ML estimates (not first-principles results).

Within ML-r2SCAN, the (110) face of tetragonal Zr6C2Sb (space group #136) is found to have a work function Φ of 3.43 eV. cubic Ca2Fe2Si2Ge3Ir (space group #218) was studied in ML-r2SCAN (remark: without LO-TO splitting), where its highest-frequency Γ mode without LO–TO splitting equals 365 1/cm. glassy As32Sb46Se22 (at.%) was studied in ML-r2SCAN+rVV10 (remark: a learned potential made the glass), where its Young modulus equals 28.0 GPa. Within ML-r2SCAN+rVV10 with HSE06 band edges, Pnma Mg2SiO4(010) on R-3c Al2O3(11-23), fit 2 is found to have a valence band offset Ev(film) − Ev(substrate) of -0.04 eV.